Properties predicted by machine learning for known or invented materials (not simulated directly)

When amorphous (Si0.96Ge0.04)O2 is calculated with ML-r²SCAN (remark: a learned potential made the glass), the low-frequency dielectric constant is 3.79. When amorphous Te-Si-In (28 at.% Si and 3 at.% In, balance Te) is calculated with ML-r²SCAN (remark: a learned potential made the glass), the low-frequency dielectric constant is 12.0. We ran ML-r²SCAN on amorphous Sc63B34Ge3 oxynitride with 43% N (remark: a learned potential made the glass) and found that its low-frequency dielectric constant is 16.5. When amorphous Al45.69Y0.93O20.28N33.1 is calculated with ML-r²SCAN (remark: a learned potential made the glass), the low-frequency dielectric constant is 10.0. We ran ML-r²SCAN on amorphous Si81K19 oxide (remark: a learned potential made the glass) and found that its low-frequency dielectric constant is 4.96. We ran ML-r²SCAN on amorphous Ba26.7Hf18.5O36.7N18.1 (remark: a learned potential made the glass) and found that its low-frequency dielectric constant is 16.5. We ran ML-r²SCAN on amorphous Co-H-N-Nb (28 at.% H, 19 at.% N and 13 at.% Nb, balance Co, ρ = 1.810 g/cm³) (remark: a learned potential made the glass) and found that its low-frequency dielectric constant is 14.0. When amorphous Se-Ga-Te (30 at.% Ga and 8 at.% Te, balance Se) is calculated with ML-r²SCAN (remark: a learned potential made the glass), the low-frequency dielectric constant is 13.1.